Output of a DFT surrogate for materials that may not exist (not simulated directly):

Crystal, Symmetry, Method, Result
FeNb2(PO4)3, "P-1, no. 2", ML-r²SCAN+U, "normalized volume derivative of the magnetic moment, (V/M)(dM/dV) 0.10"
La3PtO6, R-3, ML-r²SCAN+U shifted to the HSE06 gap, n(E ⊥ c) at 589 nm 2.28